## Y4Sn5Sb5S6 in I23
ML-DFT-r2SCAN results
plasma frequency: 2.17 eV

## amorphous Al74Ca14Si12 oxide
ML-DFT-r2SCAN results
remark: a learned potential made the glass
low-frequency dielectric constant: 8.4

## Ca4GaTaO8 in Cmmm, neutral Ca vacancy, Ca-rich
ML-DFT-r2SCAN results
ΔEf: 8.43 eV

## Y5HfRh6 in Immm
ML-PBEsol + spin-orbit coupling results
resistivity ρ at 300 K: 12.9 μΩ-cm

## FeCo3O4(110) in Pm-3m
ML-DFT-r2SCAN results
VBM depth below vacuum: 4.04 eV

## a-Si0.64Sn0.36OxNy (N/(N+O) = 0.6)
ML-r2SCAN+rVV10 results
remark: a learned potential made the glass
energy of formation from the elements: -1.41 eV per atom

## SnCa2Te3 in P2221
ML-r2SCAN+rVV10 results
estimated band gap: 1.19 eV

## NiAl(110) on a Nb-terminated NbB2(0001) (aluminium diboride structure) substrate
ML-r2SCAN+rVV10 results
remark: this method failed a lab check
work of separation: 4.38 J/m²

## Ag in R-3m, dilute Rh solute
ML-r2SCAN+rVV10 results
solution energy E_sol (elemental solute reference): 0.85 eV

## Bi2SSe2(10-14) in R-3m, from the bulk band edges
ML-DFT-HSE06 results
VBM depth below vacuum: 5.28 eV

## amorphous Se89Ta11 oxide
an ML model of a learned potential results
volumetric mass density: 4.10 g cm⁻³

## amorphous Zr43Ni33N24
ML-DFT-r2SCAN results
remark: a learned potential made the glass
energy of formation from the elements: -0.89 eV per atom

## sodium antimony disulfide(2-1-13) in R-3, from the bulk band edges
ML-DFT-r2SCAN results
VBM depth below vacuum: 5.19 eV

## PbNa2SiSe3S in Cm
ML-DFT-r2SCAN results
enthalpy of formation: -0.95 eV per atom

## Ga3MnMo3Ge2 in P-62m, neutral V(Mn), Mn-rich
ML-DFT-r2SCAN results
ΔEf: 0.65 eV

## HfH2Te in R3m
ML-DFT-HSE06 results
optical permittivity ε_opt: 16.1

## calcium metasilicate in P21/c, C(O)
ML-DFT-HSE06 results
remark: further charges may be stable
(0/-1) CTL above the VBM: 3.89 eV

## LaN(100) with a K3Bi(0001) overlayer, fit 2
ML-r2SCAN+rVV10 results
remark: this method failed a lab check
work of separation: 0.33 J/m²

## NbTa2ScC4 in P2/m
ML-DFT-r2SCAN results
estimated band gap: 0.00 eV

## MnRa16C7O32 in Fmmm
ML-DFT-r2SCAN results
estimated band gap: 2.29 eV

## V2Mg3TeO10(100) in P21/c
ML-RPBE results
carbon adsorption energy calculated with the RPBE functional: 4.78 eV

## Fe2BaGeSe6 in P4/nbm
ML-r2SCAN+rVV10 results
electron effective mass m*: 2.62 m₀

## Ra6FeO3F10 in Pm-3
ML-DFT-HSE06 results
estimated band gap: 2.06 eV

## Ta4GaC3 in P63/mmc
ML-DFT-r2SCAN results
average linear thermal expansivity at T = 300 K: 6.0 ×10⁻⁶ K⁻¹

## ZnNbAu2(110) in F-43m
ML-DFT-r2SCAN results
γ_surf: 1.25 J/m²

## a-As27Ga61Ge9Te3
ML-r2SCAN+D3 results
remark: a learned potential made the glass
form. energy: -0.34 eV per atom

## NaNbO3/La0.5Bi0.5In0.5Y0.5O3 interface, pseudomorphic on Ba0.5Ca0.5ZrO3(001)
an ML model of a dielectric-dependent hybrid + spin-orbit coupling results
remark: this method failed a lab check
valence-band offset (first layer minus the second layer): -0.34 eV

## Nb2MgCaSi3B2(100) in P4/mbm
ML-DFT-r2SCAN results
γ_surf: 1.55 J/m²

## a-Si0.69Al0.31OxNy (N/(N+O) = 0.38)
ML-r2SCAN+rVV10 results
remark: a learned potential made the glass
energy of formation from the elements: -2.22 eV per atom

## Hg0.5Zn0.5S/Hg0.125Zn0.3125Mg0.5625Se on AlAs0.4375P0.5625(110)
ML-HSE06 + spin-orbit coupling results
remark: this method failed a lab check
valence-band offset (first layer minus the second layer): -0.09 eV

## hafnium dioxide in P21/c, Nb(Hf)
ML-DFT-r2SCAN results
remark: further charges may be stable
(+1/0) CTL above the VBM: 3.59 eV

## ML Bi2Se3 on a Zn(10-10) electrode
ML-r2SCAN+rVV10 with HSE06 band edges results
remark: this method failed a lab check
electron Schottky barrier: -0.78 eV